ZnSe/GaP on Ge(110); ML-HSE06 with spin–orbit coupling (remark: this method failed a lab check); barrier height for holes going from ZnSe to GaP -0.59 eV
AlAsSb (Sb fraction 0.3125)–GaAs0.3125P0.1875Sb0.5 heterointerface, pseudomorphic on GaAs(110); ML-HSE06 with spin–orbit coupling (remark: this method failed a lab check); barrier height for holes going from AlAs0.6875Sb0.3125 to GaAs0.3125P0.1875Sb0.5 -0.54 eV
InAs0.75Sb0.25/In0.125Ga0.875Sb on GaSb(110); ML-HSE06 with spin–orbit coupling (remark: this method failed a lab check); barrier height for holes going from InAs0.75Sb0.25 to In0.125Ga0.875Sb -0.36 eV
Al0.4375Ga0.5625As/InAs0.25P0.75 on ZnSe(001); ML-HSE06 with spin–orbit coupling (remark: this method failed a lab check); barrier height for holes going from Al0.4375Ga0.5625As to InAs0.25P0.75 -0.15 eV
In0.6875Al0.125Ga0.1875As0.5Sb0.5–In0.4375Al0.5625As0.1875Sb0.8125 heterointerface, pseudomorphic on In0.25Al0.75As(001); ML-HSE06 with spin–orbit coupling (remark: this method failed a lab check); barrier height for holes going from In0.6875Al0.125Ga0.1875As0.5Sb0.5 to In0.4375Al0.5625As0.1875Sb0.8125 -0.07 eV
Al0.625Ga0.375As/GaAs0.0625P0.9375 on Al0.125Ga0.875P(001); ML-HSE06 with spin–orbit coupling (remark: this method failed a lab check); barrier height for holes going from Al0.625Ga0.375As to GaAs0.0625P0.9375 0.30 eV
ZnSSe (Se fraction 0.875)–GaAsSb (Sb fraction 0.125) heterointerface, pseudomorphic on GaAs(001); ML-HSE06 with spin–orbit coupling (remark: this method failed a lab check); barrier height for holes going from ZnS0.125Se0.875 to GaAs0.875Sb0.125 -1.17 eV
Si0.5Ge0.4375Sn0.0625/Si0.9375Sn0.0625 on Si(001); ML-HSE06 with spin–orbit coupling (remark: this method failed a lab check); barrier height for holes going from Si0.5Ge0.4375Sn0.0625 to Si0.9375Sn0.0625 0.42 eV
InAs–Zn0.25Cd0.5Mg0.25Se heterointerface, pseudomorphic on In0.875Al0.125As(001); ML-HSE06 with spin–orbit coupling (remark: this method failed a lab check); barrier height for holes going from InAs to Zn0.25Cd0.5Mg0.25Se 0.99 eV
MgSeTe (Te fraction 0.3125)–InP heterointerface, pseudomorphic on GaSb(001); ML-HSE06 with spin–orbit coupling (remark: this method failed a lab check); barrier height for holes going from MgSe0.6875Te0.3125 to InP -0.79 eV
Hg0.125Cd0.875Se/AlSb on InAs(110); ML-HSE06 with spin–orbit coupling (remark: this method failed a lab check); barrier height for holes going from Hg0.125Cd0.875Se to AlSb -1.12 eV
InGaP (In fraction 0.3125)–AlPSb (Sb fraction 0.4375) heterointerface, pseudomorphic on InAs(001); ML-HSE06 with spin–orbit coupling (remark: this method failed a lab check); barrier height for holes going from In0.3125Ga0.6875P to AlP0.5625Sb0.4375 0.04 eV
ZnMgSe (Zn fraction 0.8125)–ZnSSe (Se fraction 0.375) heterointerface, pseudomorphic on Hg0.1875Mg0.8125S(110); ML-HSE06 with spin–orbit coupling (remark: this method failed a lab check); barrier height for holes going from Zn0.8125Mg0.1875Se to ZnS0.625Se0.375 0.05 eV
GeSn (Sn fraction 0.09375)–Si heterointerface, pseudomorphic on Ge(110); ML-HSE06 with spin–orbit coupling (remark: this method failed a lab check); barrier height for holes going from Ge0.90625Sn0.09375 to Si 0.79 eV
InGaAs (In fraction 0.8125)–InGaAs (In fraction 0.125) heterointerface, pseudomorphic on AlSb(001); ML-HSE06 with spin–orbit coupling (remark: this method failed a lab check); barrier height for holes going from In0.8125Ga0.1875As to In0.125Ga0.875As -0.23 eV
InAlP (In fraction 0.125)–Al0.875Ga0.125As0.3125Sb0.6875 heterointerface, pseudomorphic on InP(001); ML-HSE06 with spin–orbit coupling (remark: this method failed a lab check); barrier height for holes going from In0.125Al0.875P to Al0.875Ga0.125As0.3125Sb0.6875 -0.85 eV